Ni3Si (Fm-3m), (110) surface by ML-RPBE => RPBE-calculated hydrogen adsorption energy ΔE_H* -0.52 eV